According to ML-r²SCAN+rVV10, Hf24.3Lu13.1O51.3N11.3 glass (remark: a learned potential made the glass) has a Young's modulus of 142 GPa.
According to ML-r²SCAN+rVV10, Ta-W-O glass (cation ratio Ta:W = 53:47) (remark: a learned potential made the glass) has a density of 6.28 g/cm³.
According to ML-r²SCAN+U+rVV10, V8Al2TlNa2KSi14O46 (space group P1) has an estimated band gap of 0.88 eV.
According to ML-r2SCAN, the (100) surface of Na4Ag6Mg2As4O13 (space group I-42m) has an ionization energy of 4.70 eV.
At the ML-r2SCAN level, the (11-20) facet of Ca2La13Zn2Ge6Au15 (space group P3) shows a surface energy of 0.97 J/m2.
According to ML-r²SCAN+rVV10, Zr-Si-Al-O glass (cation ratio Zr:Si:Al = 86:10:4) (remark: a learned potential made the glass) has a formation energy of -3.58 eV/atom.
According to ML-r²SCAN+rVV10, Pb(111) on GeO2(110) (rutile structure) (remark: this method failed a lab check) has a work of separation of 0.82 J/m².
At the ML-r²SCAN+rVV10 level, Ta(110) on TiC(001) (rock salt structure) (remark: this method failed a lab check) shows a work of separation of 3.99 J/m².